Surrogate-model predictions for possibly hypothetical materials (not first-principles results).

MnSiO4 (space group I41md) by ML-r2SCAN meta-GGA => estimated VBM–CBM gap 1.43 eV
BaLa₂TiO₅ (space group Immm, No. 71) by ML-r2SCAN+U => bulk modulus K 121 GPa